These calculated values have been blurred a little, so none is exact

approximate HSE06 run on zircon, ZrSiO4, nearest-neighbour configuration of Al substituting for Si and an empty O lattice site finished: charge-conserving binding energy for Al_Si(-1) + v_O(-1) → Al_Si–v_O(-2) = -0.21 eV
approximate r2SCAN run on CaF2 [Fm-3m], Sn atom at an interstitial site in charge state +2, fluorite-type (remark: r2SCAN's barrier changed by -0.37 eV from the smaller supercell to the larger, so it may not be converged in the cell's size) finished: migration barrier (in all three dimensions) = 2.25 eV
approximate HSE06 run on monoclinic Ga2O3, tin on the gallium site beside silicon at a gallium site finished: binding energy at E_F = the conduction band's bottom = -0.43 eV
approximate HSE06 run on Hf0.5Zr0.5O2 in hafnia's polar orthorhombic form, with Hf and Zr in alternate (001) planes, C at a site normally held by O in the first coordination shell of Ga occupying one Hf site finished: binding energy of the -3 complex = 0.31 eV